# Neural-network predictions for real and hypothetical materials (not first-principles results)

Calculations on monoclinic NiF6C4O4 in P2_1/m, monoclinic with ML-HSE06 hybrid DFT yield a high-frequency dielectric constant ε∞ of 2.17.